Estimates, from a fitted model

# ML-estimated elastic stiffness c_12 [GPa]; ML-estimated heat of formation [eV per atom]; ML-estimated bulk modulus [GPa]; ML-estimated Debye temperature [K]
Cu0.26Co2.74O4, 170 -1.26 203 500
SiB2S5, 17 -0.64 19.0 300
C0.9975Pt0.0025, 130 -0.02 443 2200
PtHoBa2, 15 -0.59 20.4 110
Zr2Ho2O7, 100 -3.84 169 520
Nb2WSe6, 47 -0.83 50 220
PbKF3, 20 -2.57 33.3 210
GeMo2, 180 -0.16 236 460
Mn0.98Mg0.0094Cd0.0006Ba0.01PbO3, 65 -1.64 90 320
FeNiSn2, 90 -0.14 112 300